Values estimated by a neural network for known or invented materials (not calculations)

Crystal; Theory; Remark; Result
I-42m Cu2HgSiTe4(001) on Cmc21 Si2N2O(110); ML-r2SCAN+rVV10 with HSE06 band edges; -; Ev(Cu2HgSiTe4) - Ev(Si2N2O) 1.92 eV
cubic BaO(100)/monoclinic Ta2O5(100) heterostructure; ML-r2SCAN+rVV10 with HSE06 band edges; -; Ev(BaO) - Ev(Ta2O5) 1.40 eV
tetragonal Ba4Sb2O(001)/tetragonal ThOTe(001) heterostructure; ML-r2SCAN+rVV10 with HSE06 band edges; -; Ev(Ba4Sb2O) - Ev(ThOTe) 0.94 eV
P63/mmc CuScO2(11-20) on Fd-3m Ge(111); ML-r2SCAN+rVV10 with HSE06 band edges; -; Ev(CuScO2) - Ev(Ge) -1.76 eV
monoclinic Te2O5(100)/defect chalcopyrite ZnIn2Se4(100) heterostructure; ML-r2SCAN+rVV10 with HSE06 band edges; -; Ev(Te2O5) - Ev(ZnIn2Se4) -1.99 eV
cubic KMgF3(100)/hexagonal PbI2(0001) [4H polytype] heterostructure; ML-r2SCAN+rVV10 with HSE06 band edges; -; Ev(KMgF3) - Ev(PbI2) -2.56 eV
rhombohedral RbErO2(0001)/cubic IrP3(100) heterostructure; ML-r2SCAN+rVV10 with HSE06 band edges; 4f levels left out; Ev(RbErO2) - Ev(IrP3) -0.70 eV
cubic Cs2TeCl6(100)/cubic GaN(110) heterostructure; ML-r2SCAN+rVV10 with HSE06 band edges; -; Ev(Cs2TeCl6) - Ev(GaN) -0.96 eV
orthorhombic GdAlO3(110)/cubic C(110) heterostructure; ML-r2SCAN+rVV10 with HSE06 band edges; 4f levels left out; Ev(GdAlO3) - Ev(C) -2.09 eV
rock-salt MgO(100)/cubic BeS(100) heterostructure, coincidence cell 3; ML-r2SCAN+rVV10 with HSE06 band edges; -; Ev(MgO) - Ev(BeS) -2.18 eV
rhombohedral AlF3(01-12)/orthorhombic BaTiO3(100) heterostructure; ML-r2SCAN+rVV10 with HSE06 band edges; -; Ev(AlF3) - Ev(BaTiO3) -4.55 eV
monoclinic TaON(100)/rhombohedral Al2O3(01-12) heterostructure, coincidence cell 2; ML-r2SCAN+rVV10 with HSE06 band edges; -; Ev(TaON) - Ev(Al2O3) 1.56 eV
I4/mmm Tb2O2Te(101) on Fd-3m ZnAl2O4(100), fit 2; ML-r2SCAN+rVV10 with HSE06 band edges; 4f levels left out; Ev(Tb2O2Te) - Ev(ZnAl2O4) 3.41 eV
orthorhombic FeSe2(010)/cubic HfO2(110) heterostructure; ML-r2SCAN+rVV10 with HSE06 band edges; -; Ev(FeSe2) - Ev(HfO2) 1.81 eV
F-43m InP(110) on Pnma BaH2(100); ML-r2SCAN+rVV10 with HSE06 band edges; -; Ev(InP) - Ev(BaH2) 1.39 eV
rhombohedral YOF(0001)/tetragonal PbTiO3(100) heterostructure; ML-r2SCAN+rVV10 with HSE06 band edges; -; Ev(YOF) - Ev(PbTiO3) -1.31 eV
Imma Zn2SnO4(001) [spinel (100)] on F-43m InP(110), fit 2; ML-r2SCAN+rVV10 with HSE06 band edges; -; Ev(Zn2SnO4) - Ev(InP) -1.68 eV
orthorhombic LaGaO3(100)/rhombohedral SrZrN2(10-14) heterostructure; ML-r2SCAN+rVV10 with HSE06 band edges; -; Ev(LaGaO3) - Ev(SrZrN2) -2.96 eV
tetragonal Ba2CaWO6(110)/zircon-type YVO4(110) heterostructure; ML-r2SCAN+rVV10 with HSE06 band edges; -; Ev(Ba2CaWO6) - Ev(YVO4) 0.94 eV
tetragonal GeO2(110)/cubic PbS(100) heterostructure; ML-r2SCAN+rVV10 with HSE06 band edges; -; Ev(GeO2) - Ev(PbS) -3.70 eV
cubic CuI(110)/orthorhombic BaZrO3(001) heterostructure; ML-r2SCAN+rVV10 with HSE06 band edges; -; Ev(CuI) - Ev(BaZrO3) 2.51 eV
orthorhombic SnS(100)/4H SiC(0001)A heterostructure; ML-r2SCAN+rVV10 with HSE06 band edges; -; Ev(SnS) - Ev(SiC) 1.03 eV
orthorhombic GdAlO3(001)/tetragonal AgIn5Se8(001) heterostructure; ML-r2SCAN+rVV10 with HSE06 band edges; 4f levels left out; Ev(GdAlO3) - Ev(AgIn5Se8) -1.47 eV
R-3m LaCuO2(01-12) on Pnma SrSnO3(010); ML-r2SCAN+rVV10 with HSE06 band edges; -; Ev(LaCuO2) - Ev(SrSnO3) 1.38 eV